* ordered Hg0.5Cd0.5SiAs1.5Sb0.5 (space group Pc, no. 7): ML-r2SCANh (remark: without LO-TO splitting) highest Γ-point phonon frequency 398 cm⁻¹
* YSc3GeSb2O12 (space group P21/m, no. 11): ML-r²SCAN (remark: without LO-TO splitting) highest Γ-point phonon frequency 776 cm⁻¹
* Sr5Pd2Au (space group I4/mcm, no. 140): ML-r²SCAN (remark: without LO-TO splitting) highest Γ-point phonon frequency 151 cm⁻¹
* SrLa6Cu2As5P3 (space group I4/mmm, no. 139): ML-r²SCAN (remark: without LO-TO splitting) highest Γ-point phonon frequency 277 cm⁻¹
* Ca5(PO4)3F (space group Amm2, no. 38): ML-r²SCAN (remark: without LO-TO splitting) highest Γ-point phonon frequency 1114 cm⁻¹
* Ba2PdSe2S2 (space group I4/mmm, no. 139): ML-r2SCAN+rVV10 (remark: without LO-TO splitting) highest Γ-point phonon frequency 320 cm⁻¹
* CaSnAs2 (space group I-42d, no. 122): ML-r2SCANh (remark: without LO-TO splitting) highest Γ-point phonon frequency 248 cm⁻¹
* Mg(ClO3)2·2H2O (space group P21/c): ML-r2SCAN+rVV10 (remark: without LO-TO splitting) highest Γ-point phonon frequency 3644 cm⁻¹
* Na3ScSi2O7 (space group Pnma, no. 62): ML-r²SCAN (remark: without LO-TO splitting) highest Γ-point phonon frequency 1086 cm⁻¹
* Al2Si2O7 (space group Fdd2): ML-r²SCAN (remark: without LO-TO splitting) highest Γ-point phonon frequency 1135 cm⁻¹
* Rb2AgGaAs2 (space group Ibam, no. 72): ML-r2SCAN+rVV10 (remark: without LO-TO splitting) highest Γ-point phonon frequency 210 cm⁻¹
* BiAl3Te3 (space group Cmc21, no. 36): ML-r²SCAN (remark: without LO-TO splitting) highest Γ-point phonon frequency 368 cm⁻¹
* InPO4 (space group I41/amd): ML-r2SCAN+U (remark: without LO-TO splitting) highest Γ-point phonon frequency 1114 cm⁻¹
* Pb2RuPoO6 (space group R3m, no. 160): ML-HSE (remark: without LO-TO splitting) highest Γ-point phonon frequency 686 cm⁻¹
* NiScAlS4 (space group P4122): ML-r2SCANh (remark: without LO-TO splitting) highest Γ-point phonon frequency 441 cm⁻¹
* Mn(C4H4N2)2(SeCN)2 (space group C2/m, no. 12): ML-r2SCAN+rVV10 (remark: without LO-TO splitting) highest Γ-point phonon frequency 3278 cm⁻¹